ML estimates for known or invented materials (not first-principles results)

With ML-r2SCAN, we obtain for Mg2GeS4 (space group Fd-3m) (at 300 K) an isotopically pure κph of 9.3 W m⁻¹ K⁻¹. With ML-r2SCAN, we obtain for a-SiO2/(Sn,Rb)Ox/a-HfO2 (Sn:Rb = 75:25 in the interlayer) (remark: a learned potential made the glass; this method failed a lab check; the HfO2 is largely crystalline) a Vt shift of -0.588 V. Calculations on BaSrMn14O30 (space group P2) with ML-r2SCAN yield an ε∞ (r2SCAN) of 6.60. Calculations on Co6SSb (space group C2, #5) with ML-r2SCAN yield an estimated bandgap energy of 0.00 eV. Calculations on a V_Sb center in BaNbSbO6 (space group P-31c, #163) with ML-DD-RSH-CAM (remark: further charges may be stable) yield a (0/−) defect level above the top of the valence band of 3.54 eV. With ML-r2SCAN, we obtain for LaCuGaAu2 (space group Imm2) a shear modulus μ of 20.3 GPa. Calculations on Rb5CuO2S (space group P4/mmm, #123) with ML-r2SCAN+rVV10 yield an estimated bandgap energy of 1.09 eV. With ML-HSE06+D3, we obtain for Sr7Ti12SnO32 (space group Cm, #8) an estimated bandgap energy of 3.18 eV. Calculations on Hf2Ta5Nb5Sn6Pt2 (space group C2/m, #12) with ML-r2SCAN, quasi-harmonic to first order yield a r2SCAN-calculated average linear thermal expansivity at room temperature of 6.9 ppm/°C. Calculations on zinc-blende ZnTe (110) with a rhombohedral RbErO2 (10-14) overlayer with ML-r2SCAN+rVV10 with HSE06 band edges (remark: 4f levels left out) yield an Ev(film) - Ev(substrate) of -1.20 eV. Calculations on crystalline Ta3MoN4 on HfO2 with ML-r2SCAN (remark: a learned potential made the glass; this method failed a lab check) yield an eWF of 4.76 eV. Calculations on Fd-3m LaRh2(111) on P4/nmm BaHCl(001) with ML-r2SCAN+rVV10 (remark: this method failed a lab check) yield an interfacial work of separation of 0.72 J/m^2. With ML-HSE06, we obtain for the (0001) face of As5F3 (space group P-3, #147) (from the bulk band edges) a VBM depth below vacuum of 6.21 eV. Calculations on the ScSi/β-Ga2O3 (100) metal-semiconductor junction with ML-r2SCAN with HSE06 band edges (remark: this method failed a lab check) yield a Schottky barrier height for electrons of 0.03 eV. With ML-r2SCAN, we obtain for CaSc2Zn17GaPd (space group P-6m2, #187) a bulk elastic modulus of 89 GPa. With ML-r2SCAN with HSE06 band edges, we obtain for a V_Ba center in Ba3SrH8O8 (space group F-43m, #216) (at the defect's most favorable μ limit) (remark: further charges may be stable) a ΔHf (EF = E_VBM + Eg/2) of 0.40 eV.